Approximate values from a learned model for possibly hypothetical materials (not calculations):

## Fd-3m YNi2(110) on P42/mnm TiO2(100)
ML-r²SCAN+rVV10 with HSE06 band edges results
remark: this method failed a lab check
electron barrier: 0.42 eV

## InTe(100) on Sr$_2$TiO$_4$(001)
ML-r²SCAN+rVV10 with HSE06 band edges results
remark: this method failed a lab check
electron barrier: 1.15 eV